Estimates, from a fitted model

For each compound: ML-estimated band-gap energy [eV]; ML-estimated formation energy [eV atom⁻¹]; ML-estimated melting point [K]
CsGdGeSe4 (#19) 2.44 -1.32 1200
P31m Ir6Ga32Se21 1.48 -0.63 1200
BaCu2GeTe4 (#40) 0.90 -0.61 1100
Sr8.007Ge2.043Dy7.249B0.7Se24 1.99 -1.86 1500
Ru0.96I0.04S1.96 1.36 -0.68 1800
Eu(BH4)2 (europium borohydride) 3.24 -0.37 660
PdBiSBr2 0.99 -0.54 770
Ba8B5S15F 3.31 -1.75 1300